Estimated by a model fitted to DFT

crystal	method	remark	work of separation [J/m²]
titanium(0001)/carbon(001) (diamond structure) interface	ML-estimated r²SCAN+rVV10	this method failed its lab check	5.4
Pm-3m VIr3(111) on C2/c Ta2O5(110)	ML-estimated r²SCAN+rVV10	this method failed a lab check: work of separation	1.5
rhombohedral gallium oxide (0001) on top of SrIn2P2(0001)	ML-estimated r²SCAN+rVV10	-	1.3
CuAl(001) on top of zirconium digermanide (010)	ML-estimated r²SCAN+rVV10	-	2.7
R-3m MoB2(01-12) on P42/mnm ZnF2(100)	ML-estimated r²SCAN+rVV10	this method failed a lab check: work of separation	1.1
P21/c Co2Al9(001) on Im-3m Ta(110)	ML-estimated r²SCAN+rVV10	-	4.3
tungsten carbide (10-10) on top of V6Si5(010)	ML-estimated r²SCAN+rVV10	-	4.3
Ta3Al2C(100) on top of zirconium silicon selenide (001)	ML-estimated r²SCAN+rVV10	-	1.6
titanium aluminum carbide 312 (0001) on top of boron suboxide (01-12)	ML-estimated r²SCAN+rVV10	this method failed a lab check: work of separation	4.4
technetium(10-10) on top of InSiTe3(0001)	ML-estimated r²SCAN+rVV10	this method failed a lab check: work of separation	1.9
Ti3B4(001) on top of Ba2ZnSb2(110)	ML-estimated r²SCAN+rVV10	this method failed a lab check: work of separation	1
NdMg2(110) on top of sodium(110)	ML-estimated r²SCAN+rVV10	-	0.9
copper(100) on top of Sr2Ru3O10(10-1)	ML-estimated r²SCAN+rVV10	-	2.2
ZrPtGe(100) on top of PtCoO2(0001)	ML-estimated r²SCAN+rVV10	-	6.1
Sr4As2O(001) on top of zinc tungstate (010)	ML-estimated r²SCAN+rVV10	-	1.3
thorium(110) on top of tin monoxide (001)	ML-estimated r²SCAN+rVV10	this method failed a lab check: work of separation	1
rhenium(10-10) on top of Hf2Ge(112)	ML-estimated r²SCAN+rVV10	-	4.6
Fm-3m VH2(111) on Fm-3m ScS(100)	ML-estimated r²SCAN+rVV10	-	1.1
Fddd TiGe2(010) on Pm-3m CsAu(100)	ML-estimated r²SCAN+rVV10	this method failed a lab check: work of separation	1.2
vanadium(100) on top of zinc gallate (100)	ML-estimated r²SCAN+rVV10	this method failed a lab check: work of separation	3.8
silver(111) on top of Ca3AsN(110)	ML-estimated r²SCAN+rVV10	this method failed a lab check: work of separation	1
TiGa3(001) on top of chromium(100)	ML-estimated r²SCAN+rVV10	-	2.8
cobalt monoboride (210) on top of NdCd(100)	ML-estimated r²SCAN+rVV10	-	3.7
TiAlN2(001) [rock salt (100)] on top of antimony(01-15)	ML-estimated r²SCAN+rVV10	-	1.2